We used a machine-learned model to estimate what the named method would give for every value below; these are not calculations or measurements. Some random noise has been added.

What does ML-DFT-HSE06 give for the binding energy of the complex (neutral pair from neutral constituents, energy released on pairing) of substitutional Se on the S site neighboring substitutional Sb on the S site in tungstenite (tungsten(IV) sulfide) (No. 194)? about -0.1 eV.
The ML-DFT-HSE06 functional places the binding energy (positive if they attract) (between neutral defects) for the O(As)–V(In) pair in CuAu-I ordered InGaAs2 (#115, an ordered alloy) at 1.1 eV.
Next is one Ru atom adsorbed on the sheet and the Ti-on-W substitution side by side in monolayer WSe2, where ML-DFT-HSE06 puts the binding energy (cost of moving the two defects far apart, all species neutral) at about 2.14 eV.
This section concerns the Cl-Mo pair (Cl(N)–Mo(i)) in wurtzite GaN, whose E_bind for neutral defects (positive means attraction) in ML-DFT-HSE06 is 0.6 eV.
The table lists the ML-DFT-HSE06 binding energy E_b for neutral defects (energy cost of separating the pair) for the Zn-vacancy pair (ZnAl–VAs) in B3 AlAs as 2.6 eV.
The ML-DFT-HSE06 value of the binding energy (positive if they attract) (between neutral defects) for a sodium interstitial defect complexed with an iron interstitial defect in rutile (titanium(IV) oxide) is 0.6 eV.
For Sc on Ti's site next to interstitial Ti in tetragonal SrTiO3 (I4/mcm), ML-DFT-HSE06 gives the binding energy (energy cost of separating the pair) for neutral pair from neutral constituents as 3.2 eV.
Modelling a defect pair of Au substituting for Zn and Br substituting for Te (AuZn–BrTe) in ZnTe (F-43m) with ML-DFT-HSE06, one finds that the binding energy E_b (neutral pair from neutral constituents, positive = bound) is about 1.79 eV.
Q: What is the ML-DFT-HSE06 binding energy Eb (positive means attraction) for neutral defects for Cr_i–F_O in ordered Hf0.5Zr0.5O2 (Pc, monoclinic, ordered mixed crystal)? A: -0.20 eV.
Our ML-DFT-HSE06 estimate of the association energy (neutral pair from neutral constituents, energy released on pairing) for a pair made of substitutional bismuth on the carbon site and substitutional vanadium on the silicon site in 4H-SiC is 1.1 eV.
The ML-DFT-HSE06 result for the association energy (energy cost of separating the pair) for neutral pair from neutral constituents of an O vacancy paired with a Pt interstitial defect in corundum (alumina) is 7.2 eV.
For antimony substituting for nitrogen neighboring a nickel interstitial defect in hexagonal boron nitride, the binding energy Eb (isolated defects minus complex) for neutral defects expected from ML-DFT-HSE06 is about 1.03 eV.
For the binding energy (positive if they attract) (between neutral defects) for C on O's site next to Ni on In's site in bixbyite In2O3 (Ia-3), the ML-DFT-HSE06 value is about 2.3 eV.
ML-DFT-HSE06 | a defect pair of a bromine dopant on an oxygen site and molybdenum in an interstitial position (Br_O–Mo_i) in hexagonal La2O3 | binding energy (positive if they attract) (between neutral defects) | 0.4 eV
Result for the Ti_i–Fe_i center in sinoite (disilicon dinitride oxide), ML-DFT-HSE06 level, binding energy of the complex (neutral defects, energy released on pairing): 2.56 eV.
